These calculated values have been blurred a little, so none is exact

formula & space group & system & functional & diffusion barrier (in all three dimensions) [eV] \\
\hline
BN & F-43m & gold migration by the interstitial mechanism, zinc-blende, charge +1 & approximate r2SCAN & 3.41 \\